Machine-learning estimates, not calculations

BeO (P63mc), Ti migration by the interstitial mechanism, wurtzite, charge 0 / ML-estimated HSE06 / migration barrier 1.28 eV
zinc-blende boron arsenide, antimony diffusing interstitially, singly positive / surrogate HSE06 / migration barrier 1.85 eV
monoclinic zirconia, nickel diffusing interstitially, singly positive / ML-HSE06 / migration barrier 2.36 eV
Rh (Fm-3m), Au migration by the vacancy mechanism, fcc, on Rh's site, paired with a vacancy of Rh / estimated r2SCAN / migration barrier 1.8 eV
fluorite-type calcium fluoride, vanadium diffusing interstitially, triply positive / surrogate r2SCAN / migration barrier 2.09 eV
rhombohedral lithium tantalate, sodium diffusing interstitially, singly positive / surrogate HSE06 / migration barrier 1.54 eV
wurtzite aluminum nitride, titanium diffusing interstitially, net charge +4 / ML-predicted r2SCAN / migration barrier 2.02 eV
anatase titanium dioxide, vanadium diffusing interstitially, triply positive / surrogate r2SCAN / migration barrier 1.2 eV
bixbyite indium oxide, tungsten diffusing interstitially, singly positive / estimated r2SCAN / migration barrier 1.83 eV
ZnTe (F-43m), Si migration by the vacancy mechanism, zinc-blende, on Te's site, paired with a vacancy of Te, charge 0 / estimated HSE06 / migration barrier 1.66 eV
β-gallium oxide, phosphorus–vacancy pair moving on the oxygen sublattice, singly positive / ML-predicted r2SCAN / migration barrier 2.49 eV
bcc tungsten, carbon–vacancy pair moving on the tungsten sublattice / ML-r2SCAN / migration barrier 1.9 eV